Values estimated by a neural network for known or invented materials (not simulated directly).

ML-r²SCAN+rVV10 predicts that a-Hf-Mg-O-N (cation ratio Hf:Mg = 80:20, N/(N+O) = 0.62) (remark: a learned potential made the glass) has a ΔE_f of -2.36 eV atom⁻¹.
ML-r²SCAN+rVV10 with HSE06 band edges gives monolayer HfS2 on Hf(0001) (remark: this method failed a lab check) an n-type Schottky barrier height of 0.43 eV.
ML-r²SCAN, quasi-harmonic to first order predicts that Ra₂₄Zr₃RuO₃₁S (P4mm, No. 99) has a r2SCAN-calculated average linear thermal expansivity at room temperature of 11.9 ppm/K.
ML-r2SCAN gives a neutral vacant S site (Va_S) in CuRu₄S₄O₈ (I4mm, No. 107) (S-rich conditions) an energy of formation of 1.56 eV.